These calculated values have been blurred a little, so none is exact

At the approximate HSE06 level, the 0 state of interstitial He in wurtzite BeO shows an activation energy for migration (along [0 0 1]) of 1.89 eV.
According to approximate HSE06, interstitially diffusing K in charge state +1 in Sc2O3 (bixbyite) has a long-range migration barrier (in all three dimensions) of 1.95 eV.
At the approximate r2SCAN level, interstitial F diffusion in GaN [P63mc] (wurtzite, charge -1) shows a diffusion barrier (along [0 0 1]) of 2.18 eV.
At the approximate r2SCAN level, C_N bound to a nearest-neighbour N vacancy [0] in BN [F-43m] (zinc-blende) shows a kinetic barrier to long-range diffusion (in all three dimensions) of 7.26 eV.
At the approximate r2SCAN level, the 0 state of mobile interstitial Ge in LaAlO3 [R-3c] (rhombohedral) (remark: r2SCAN's barrier changed by -0.39 eV from the smaller supercell to the larger, so it may not be converged in the cell's size) shows a migration barrier (in all three dimensions) of 1.81 eV.
At the approximate HSE06 level, diffusing La interstitials, q = +3 in GeO2 [P42/mnm] (rutile) (remark: r2SCAN's barrier changed by -0.31 eV from the smaller supercell to the larger, so it may not be converged in the cell's size; In r2SCAN a form with the displaced host atom further from the guest, or the host further rearranged, lies up to 0.1 eV below the lowest compact form) shows an activation energy for migration (in all three dimensions) of 1.97 eV.
According to approximate r2SCAN, Al(i)^+3 in hafnon, HfSiO4 has a diffusion barrier (along [0 0 1]) of 0.43 eV.
At the approximate HSE06 level, Br_int, q = -1 in CdTe [F-43m] (zinc-blende) shows a rate-limiting migration barrier (in all three dimensions) of 1.33 eV.
According to approximate r2SCAN, interstitially diffusing Ti in the +4 charge state in ZrSiO4 [I41/amd] (zircon-type) (remark: In r2SCAN a form with the displaced host atom further from the guest, or the host further rearranged, lies up to 0.6 eV below the lowest compact form) has a migration energy (along [0 0 1]) of 0.64 eV.
At the approximate r2SCAN level, Mo-site Ga with an adjacent Mo vacancy in Mo (bcc) shows a migration barrier (in all three dimensions) of 1.66 eV.
At the approximate r2SCAN level, N hopping via vacancies in HfO2 [Pca21] (polar orthorhombic, on O's site, paired with a vacancy of O, charge +1) shows a rate-limiting migration barrier (along [0 0 1]) of 1.05 eV.
According to approximate r2SCAN, the +1 state of mobile interstitial Br in orthorhombic YF3 has an energy barrier for diffusion (excluding formation) (along [0 1 0]) of 1.18 eV.
According to approximate r2SCAN, Zn atom at an interstitial site, q = +2 in SrTiO3 [I4/mcm] (tetragonal) has a migration enthalpy (in all three dimensions) of 0.71 eV.
At the approximate r2SCAN level, the Cu_Zn–V_Zn complex [-2] in zinc-blende ZnTe (unpaired electrons: 1) (remark: At the lowest form or the saddle a carrier is only weakly bound, and spreads over much of the supercell) shows a long-range migration barrier (in all three dimensions) of 1.15 eV.
At the approximate r2SCAN level, H(i) [-1] in SiO2 (α-quartz) shows an activation energy for migration (along [0 0 1]) of 0.28 eV.
At the approximate r2SCAN level, interstitially diffusing Pt [0] in LiTaO3 (rhombohedral) shows a long-range migration barrier (along [2 1 1]) of 0.48 eV.
At the approximate r2SCAN level, Te_Ge + V_Ge complex in charge state -2 in Ge [Fd-3m] (diamond-cubic) shows a migration energy (in all three dimensions) of 1.19 eV.
According to approximate HSE06, the Nb_Zr–V_Zr complex with charge -3 in monoclinic ZrO2 has a rate-limiting migration barrier (along [0 0 1]) of 3.41 eV.
According to approximate HSE06, B_i, q = -1 in CaF2 (fluorite-type, unpaired electrons: 2) has a migration barrier (in all three dimensions) of 1.38 eV.
At the approximate r2SCAN level, interstitial Ge atoms, q = 0 in zinc-blende ZnS shows a migration barrier (in all three dimensions) of 0.91 eV.